MgGa6Al3 [P21/c] / ML-r2SCAN / reflectivity at the dip wavelength 81.0 %
Hf21Mn32Zn8Pt3 [P-4m2, no. 115] / ML-r2SCAN / reflectivity at the dip wavelength 47.9 %
ordered YNi2Ge1.5Si0.5 [P-4m2, no. 115] / ML-r2SCAN / reflectivity at the dip wavelength 36.4 %
Hf3Ir4Sn [P4/mmm] / ML-r2SCAN / reflectivity at the dip wavelength 43.9 %
Ti4Mn4AlPb [Cc, no. 9] / ML-r2SCAN / reflectivity at the dip wavelength 48.5 %
Hf2B2N [R-3m, no. 166] / ML-r2SCAN / reflectivity at the dip wavelength 39.4 %
CaScI2 [P4/mmm] / ML-r2SCAN / reflectivity at the dip wavelength 8.9 %
PtRuRhB2 [I-4m2, no. 119] / ML-r2SCAN / reflectivity at the dip wavelength 48.0 %
Sr6Si3Sb14Mo2P2 [P-4m2, no. 115] / ML-r2SCAN+rVV10 / reflectivity at the dip wavelength 39.5 %
Ca6Ni2Bi [Immm] / ML-r2SCAN / reflectivity at the dip wavelength 43.1 %
Fr2Sr2Ta3O10 [I4/mmm, no. 139] / ML-r2SCAN+rVV10 / reflectivity at the dip wavelength 4.4 %
Hf2Cu3GaAl4 [P-4m2, no. 115] / ML-r2SCAN / reflectivity at the dip wavelength 49.0 %
Hf5ZrRu6 [Cmmm, no. 65] / ML-r2SCAN / reflectivity at the dip wavelength 45.9 %
Zr2InB [P63/mmc] / ML-r2SCAN / reflectivity at the dip wavelength 40.3 %
Ca2Ge3 [Cmcm, no. 63] / ML-r2SCAN / reflectivity at the dip wavelength 37.0 %
Ba2Pd4YGe3 [P-4m2, no. 115] / ML-r2SCAN / reflectivity at the dip wavelength 35.5 %